These calculated values have been blurred a little, so none is exact

Within approximate DFT-HSE06, the vacancy–vacancy complex (Vac_O–Vac_O) in rutile SnO2 (space group P4_2/mnm, No. 136) (remark: v_O–v_O(+4) may not be converged) is found to have a transition level (4+/2+) above E_v of 1.33 eV.

The Ca–W complex (Ca_Hf–W_Hf) in monoclinic HfO2 was studied in approximate DFT-HSE06, where its double acceptor level (-/2-) above E_v equals 3.75 eV.